Estimates for ideal, clean interfaces

{"formula": "orthorhombic ZrGe2 (021)/cubic ZrW2 (110) interface", "xc": "ML-estimated r2SCAN+rVV10", "W_sep [J m-2]": 3.91}